{"compound": "triclinic Cs2Cu3Au3S4 (cesium copper gold sulfide)", "space_group": "#2", "system": "Cu-site vacancy", "method": "ML-DFT-HSE06", "remark": "further charges may be stable", "transition level ε(+/0) measured from the VBM [eV]": 0.0}
{"compound": "rhombohedral ordered Mg0.2Cd0.8Se", "space_group": "#160", "system": "Cr substituting for Cd", "method": "ML-DD-RSH-CAM", "remark": "further charges may be stable", "transition level ε(+/0) measured from the VBM [eV]": 0.7}
{"compound": "orthorhombic C1 Si1", "space_group": "#62", "system": "C-site vacancy", "method": "ML-DFT-r2SCAN", "remark": "further charges may be stable", "transition level ε(+/0) measured from the VBM [eV]": 1.8}
{"compound": "Ba3Sr4O7", "space_group": "Immm", "system": "La on Sr's site", "method": "ML-r²SCAN with HSE06 band edges", "remark": "further charges may be stable", "transition level ε(+/0) measured from the VBM [eV]": 3.9}
{"compound": "tetragonal ZnAs2 (zinc arsenide)", "space_group": "#98", "system": "O substituting for As", "method": "ML-DFT-HSE06", "remark": "further charges may be stable", "transition level ε(+/0) measured from the VBM [eV]": 0.9}
{"compound": "triclinic Hf5Sc6Zn2O21 (hafnium scandium zinc oxide)", "space_group": "#2", "system": "F substituting for O", "method": "ML-DFT-HSE06", "remark": "further charges may be stable", "transition level ε(+/0) measured from the VBM [eV]": 5.1}
{"compound": "monoclinic BiScTe3 (bismuth scandium telluride)", "space_group": "#12", "system": "Te-site vacancy", "method": "ML-DD-RSH-CAM", "remark": "further charges may be stable", "transition level ε(+/0) measured from the VBM [eV]": 0.6}
{"compound": "Rb2Mg2S3", "space_group": "C2/m", "system": "interstitial Rb", "method": "ML-r²SCAN+rVV10 with HSE06 band edges", "remark": "further charges may be stable", "transition level ε(+/0) measured from the VBM [eV]": 3.5}
{"compound": "orthorhombic Mg1 O4 Se1", "space_group": "#63", "system": "Ge substituting for O", "method": "ML-r²SCAN with HSE06 band edges", "remark": "further charges may be stable", "transition level ε(+/0) measured from the VBM [eV]": 3.4}
{"compound": "monoclinic Sr4Cu2O7 (strontium copper oxide)", "space_group": "#14", "system": "Cl substituting for O", "method": "ML-DFT-HSE06", "remark": "further charges may be stable", "transition level ε(+/0) measured from the VBM [eV]": 1.1}
{"compound": "K2Li4MgO4", "space_group": "P-1", "system": "Mg vacancy", "method": "ML-r²SCAN with HSE06 band edges", "remark": "further charges may be stable", "transition level ε(+/0) measured from the VBM [eV]": 0.9}
{"compound": "rhombohedral SnS2 (tin sulfide)", "space_group": "#166", "system": "F substituting for S", "method": "ML-DD-RSH-CAM", "remark": "further charges may be stable", "transition level ε(+/0) measured from the VBM [eV]": 2.3}
{"compound": "triclinic Au1 O3 S1 Sb1", "space_group": "#2", "system": "Fe substituting for Au", "method": "ML-r²SCAN+rVV10 with HSE06 band edges", "remark": "further charges may be stable", "transition level ε(+/0) measured from the VBM [eV]": 0.9}
{"compound": "Na2Se", "space_group": "Fm-3m", "system": "Mg on Na's site", "method": "ML-DFT-HSE06", "remark": "further charges may be stable", "transition level ε(+/0) measured from the VBM [eV]": 3.0}
{"compound": "Ca2TaN3", "space_group": "C2/c", "system": "N vacancy", "method": "ML-DFT-HSE06", "remark": "further charges may be stable", "transition level ε(+/0) measured from the VBM [eV]": 2.6}
{"compound": "triclinic ScGa3O6 (scandium gallium oxide)", "space_group": "#2", "system": "In substituting for Ga", "method": "ML-DFT-HSE06", "remark": "further charges may be stable", "transition level ε(+/0) measured from the VBM [eV]": 0.6}